the potassium barium arsenide KBaAs (Pnma, no. 62) was studied in ML-r2SCAN+rVV10, where its predicted bandgap equals 1.37 eV.
LiCa₄Ga₆Al₆ intermetallic (Im3̄m, no. 229) was studied in ML-r2SCAN, where its predicted bandgap equals 0.00 eV.
the potassium lithium silver arsenide KLi₃Ag₂As₂ (Pm, no. 6) was studied in ML-r2SCAN, where its predicted bandgap equals 0.71 eV.
Within ML-PBEsol, Ba2CuZn (Amm2) is found to have a predicted bandgap of 0.00 eV.
Within ML-r2SCAN, Y2Ti4Al3Co6Ge7 (P4/mmm) is found to have a predicted bandgap of 0.00 eV.
Within ML-r2SCAN+U, the lanthanum nickel cobalt oxide La₂NiCoO₆ (P1̄, no. 2) is found to have a predicted bandgap of 0.45 eV.
Within ML-r2SCAN, VIr (P4/mmm) is found to have a predicted bandgap of 0.00 eV.
Cu₆In₅Ga intermetallic (Cmmm, no. 65) was studied in ML-r2SCAN, where its predicted bandgap equals 0.00 eV.